Estimated by a model fitted to DFT

[surrogate r2SCAN+rVV10] Re(0001) on Si-ended Ti₃SiC₂(0001) (remark: this method has passed no lab check, and failed one on pairs that react): work of separation = 4.6 J m-2
[surrogate r2SCAN+rVV10] film of La₂Pd₂O₅(100) [P4₂/m] on Ca₂SnO₄(010) [Pbam]: work of separation = 1.8 J m-2
[surrogate r2SCAN+rVV10] Fm-3m TiN(100) on Pm-3m Fe4N(100): work of separation = 3.2 J m-2
[surrogate r2SCAN+rVV10] CuZn(110) on KCl(001) (rock salt structure) (remark: this method failed a lab check: a work of adhesion's change between two substrates): work of separation = 0.3 J m-2
[surrogate r2SCAN+rVV10] Hf(0001) on GeO2(100) (rutile structure) (remark: this method failed a lab check: a work of adhesion's change between two substrates): work of separation = 5.8 J m-2
[surrogate r2SCAN+rVV10] film of YZn(110) [Pm-3m] on Co(110) [Fm-3m]: work of separation = 3.7 J m-2
[surrogate r2SCAN+rVV10] film of MnSb(10-10) [P6₃/mmc] on Ti₅Se₄(110) [I4/m]: work of separation = 0.9 J m-2
[surrogate r2SCAN+rVV10] Zn(0001) on RhSi(110) (remark: this method has passed no lab check, and failed one on pairs that react): work of separation = 1.9 J m-2